Machine-learning estimates, not calculations

MgPd(100) [Pm-3m]/Y2BiO2(101) [I4/mmm] junction by ML-estimated r²SCAN+rVV10 => work of separation 1.64 J/m²
Sr2NBr(0001) [R-3m]/TeO2(110) [P4_12_12] junction by ML-estimated r²SCAN+rVV10 => work of separation 0.65 J/m²
WP2(021) [Cmc2_1]/TaC(100) [Fm-3m] junction by ML-estimated r²SCAN+rVV10 => work of separation 1.48 J/m²
Ag2SO4(011) [Fddd]/BaSnO3(100) [Pm-3m] junction by ML-estimated r²SCAN+rVV10 => work of separation 1.27 J/m²
I4/mmm Sr2ZnN2(001) on R-3m NaRhO2(10-14) by ML-estimated r²SCAN+rVV10 => work of separation 1.09 J/m²
BN(111)A [F-43m]/CaCd2As2(0001) [P-3m1] junction by ML-estimated r²SCAN+rVV10 => work of separation 1.12 J/m²
Sb2Te(0001) [P-3m1]/YNbO4(22-1) [C2/c] junction by ML-estimated r²SCAN+rVV10 (remark: this method failed a lab check: work of separation) => work of separation 0.4 J/m²
HfSi2(010) [Cmcm]/Ga2O3(01-12) [R-3c] junction by ML-estimated r²SCAN+rVV10 (remark: this method failed a lab check: work of separation) => work of separation 2.71 J/m²
R-3c Zr3O(10-11) on Im-3m Fe(110) by ML-estimated r²SCAN+rVV10 => work of separation 3.37 J/m²
CuSe2(101) [Pnnm]/Cu2CdSiTe4(001) [I-42m] junction by ML-estimated r²SCAN+rVV10 (remark: this method failed a lab check: work of separation) => work of separation 0.52 J/m²
Pm-3m YMg(100) on I4/mmm Ba2SnO4(001) by ML-estimated r²SCAN+rVV10 (remark: this method failed a lab check: work of separation) => work of separation 1.33 J/m²
NdTe(100) [Fm-3m]/ZrB12(100) [Fm-3m] junction by ML-estimated r²SCAN+rVV10 => work of separation 1.96 J/m²
C2/m TaAs2(20-1) on Fm-3m PtSn2(111) by ML-estimated r²SCAN+rVV10 => work of separation 1.23 J/m²
LuPd(110) [Pm-3m]/SrSb2O6(10-11) [P-31m] junction by ML-estimated r²SCAN+rVV10 (remark: this method failed a lab check: work of separation) => work of separation 3.29 J/m²
Ta(110) on AlN(10−10) (wurtzite structure) by ML-estimated r²SCAN+rVV10 (remark: this method failed its lab check) => work of separation 3.19 J/m²
FeRh(110) [Pm-3m]/NaCl(100) [Fm-3m] junction by ML-estimated r²SCAN+rVV10 (remark: this method failed a lab check: work of separation) => work of separation 0.47 J/m²
Fm-3m VH2(110) on Cmcm VB(010) by ML-estimated r²SCAN+rVV10 => work of separation 5.16 J/m²
CoAl(110) on AlN(11−20) (wurtzite structure) by ML-estimated r²SCAN+rVV10 (remark: this method failed its lab check) => work of separation 2.02 J/m²
CaZn2P2(0001) [P-3m1]/MgAl2C2(0001) [P-3m1] junction by ML-estimated r²SCAN+rVV10 => work of separation 1 J/m²
Mo2B(211) [I4/mcm]/YGe(010) [Cmcm] junction by ML-estimated r²SCAN+rVV10 => work of separation 3.37 J/m²
P-3m1 HfTe2(0001) on R-3m Sb(0001) by ML-estimated r²SCAN+rVV10 => work of separation 0.28 J/m²
YGe3(001) [Cmcm]/SmSI(0001) [R-3m] junction by ML-estimated r²SCAN+rVV10 (remark: this method failed a lab check: work of separation) => work of separation 0.31 J/m²
Ti(0001) [P6_3/mmc]/NbO(100) [Pm-3m] junction by ML-estimated r²SCAN+rVV10 => work of separation 4.36 J/m²
MoC(11-20) [P-6m2]/Al6Ge5(10-11) [R-3c] junction by ML-estimated r²SCAN+rVV10 (remark: this method failed a lab check: work of separation) => work of separation 3.13 J/m²